Approximate values: calculated results with some random noise added.

The predicted (-2/-3) defect level above the top of the valence band for Ti on Hf's site next to interstitial H in HfZrO4 (Pc, an ordered alloy), using approximate PBE0, is about 5.20 eV.
Within approximate DFT-r2SCAN, the (+1/0) defect level above the top of the valence band for the complex formed by a Sc-on-Hf substitution and an Y-on-Hf substitution (Sc_Hf–Y_Hf) in orthorhombic HfO2 (Pca21) (remark: the host may rearrange around Sc_Hf–Y_Hf(+1); a lower state of Sc_Hf–Y_Hf(+1) may be missing; the host may rearrange around Sc_Hf–Y_Hf(0)) comes to about -0.36 eV.
Evaluating the (+2/+1) defect level above the top of the valence band for the complex formed by a Si-on-N antisite and a N monovacancy (Si_N–V_N) in β-Si3N4 with approximate PBE0 gives 1.77 eV.
Result for the complex formed by a substitutional S dopant and a substitutional S dopant (S_C–S_C) in cubic C (Fd-3m), approximate DFT-r2SCAN level, (-1/-2) defect level above the top of the valence band: 4.2 eV.
In the case of the complex formed by an Al-on-Hf substitution and a La-on-Hf substitution (Al_Hf–La_Hf) in monoclinic HfZrO4 (Pc, chemically ordered alloy) (remark: the host may rearrange around Al_Hf–La_Hf(0)), the (0/-2) defect level above the top of the valence band from approximate DFT-r2SCAN is 0.53 eV.
The table lists the approximate DFT-HSE06 (+3/+2) defect level above the top of the valence band for a N monovacancy (V_N) in cubic BN (F-43m) (remark: v_N can rearrange into a lower defect) as about 0.4 eV.
